Estimates for ideal, clean interfaces

## rhombohedral RbErS2(10-14) with a cubic Sc4C3(110) overlayer
estimated r2SCAN+rVV10 results
work per unit area to separate the interface into two free surfaces: 1.28 J/m²

## tetragonal BaZrN2(001) with a tetragonal Nb4N5(001) overlayer
estimated r2SCAN+rVV10 results
remark: this method failed a lab check: work of separation
work per unit area to separate the interface into two free surfaces: 1.34 J/m²

## I4/mmm WSi2(110) on I4/m Ga2Te5(100)
estimated r2SCAN+rVV10 results
remark: this method failed a lab check: work of separation
work per unit area to separate the interface into two free surfaces: 1.49 J/m²

## Im-3m Mo(110) on Fd-3m Gd2Sn2O7(110)
estimated r2SCAN+rVV10 results
remark: this method failed a lab check: work of separation
work per unit area to separate the interface into two free surfaces: 1.5 J/m²

## Pm-3m VIr3(110) on Fm-3m TiN(100)
estimated r2SCAN+rVV10 results
work per unit area to separate the interface into two free surfaces: 2.98 J/m²

## tetragonal YSi2(001) with a cubic TiIr3(100) overlayer
estimated r2SCAN+rVV10 results
work per unit area to separate the interface into two free surfaces: 6.69 J/m²

## tetragonal MoO2(100) with a hexagonal AlB2(0001) overlayer
estimated r2SCAN+rVV10 results
work per unit area to separate the interface into two free surfaces: 3.24 J/m²

## Pbcn CaNb2O6(010) on Fm-3m ZrO2(110)
estimated r2SCAN+rVV10 results
work per unit area to separate the interface into two free surfaces: 1.96 J/m²

## Ce(001) on Ni2B(101) (CuAl2 structure)
estimated r2SCAN+rVV10 results
remark: this method has passed no lab check, and failed one on pairs that react
reversible work per unit area to separate the interface into two free surfaces: 3.9 J/m²

## trigonal IrGe4(10-11) with a tetragonal ZrH2(112) overlayer
estimated r2SCAN+rVV10 results
work per unit area to separate the interface into two free surfaces: 1.87 J/m²

## orthorhombic ScAlO3(100) with a cubic YbHg(110) overlayer
estimated r2SCAN+rVV10 results
remark: this method failed a lab check: work of separation
work per unit area to separate the interface into two free surfaces: 1.65 J/m²

## P63/mmc V2AlC(0001) on Fm-3m LaMg3(110)
estimated r2SCAN+rVV10 results
work per unit area to separate the interface into two free surfaces: 3.02 J/m²

## I41/amd YSi2(103) on I41/amd LuPO4(110)
estimated r2SCAN+rVV10 results
remark: this method failed a lab check: work of separation
work per unit area to separate the interface into two free surfaces: 0.57 J/m²

## trigonal Ag2F(01-11) with a cubic HfW2(110) overlayer
estimated r2SCAN+rVV10 results
work per unit area to separate the interface into two free surfaces: 3 J/m²

## Hf(0001) on Ni2B(101) (CuAl2 structure)
estimated r2SCAN+rVV10 results
remark: this method has passed no lab check, and failed one on pairs that react
reversible work per unit area to separate the interface into two free surfaces: 4.9 J/m²

## tetragonal AgLaOS(102) with a cubic CsPbBr3(110) overlayer
estimated r2SCAN+rVV10 results
work per unit area to separate the interface into two free surfaces: 0.42 J/m²

## hexagonal MnAs(10-10) with an orthorhombic CrB(010) overlayer
estimated r2SCAN+rVV10 results
work per unit area to separate the interface into two free surfaces: 2.96 J/m²

## rhombohedral HgIn(11-20) with a hexagonal Pd2Ge(10-10) overlayer
estimated r2SCAN+rVV10 results
work per unit area to separate the interface into two free surfaces: 2.03 J/m²

## tetragonal BiOF(001) with a tetragonal TiAl(001) overlayer
estimated r2SCAN+rVV10 results
remark: this method failed a lab check: work of separation
work per unit area to separate the interface into two free surfaces: 2.46 J/m²

## monoclinic MoO2(010) with a fcc Pt(100) overlayer
estimated r2SCAN+rVV10 results
work per unit area to separate the interface into two free surfaces: 1.87 J/m²

## P42/nmc Nb4O5(100) on P42/mcm AgTaF6(001)
estimated r2SCAN+rVV10 results
remark: this method failed a lab check: work of separation
work per unit area to separate the interface into two free surfaces: 1.71 J/m²

## MoSi2-type TaNi2(110) with a hexagonal FeSn(0001) overlayer
estimated r2SCAN+rVV10 results
work per unit area to separate the interface into two free surfaces: 3.97 J/m²

## AuCu3-type TmIn3(100) with a hexagonal Dy(0001) overlayer
estimated r2SCAN+rVV10 results
work per unit area to separate the interface into two free surfaces: 2.34 J/m²

## tetragonal SrTiN2(001) with a rhombohedral CaUO4(01-12) overlayer
estimated r2SCAN+rVV10 results
work per unit area to separate the interface into two free surfaces: 0.99 J/m²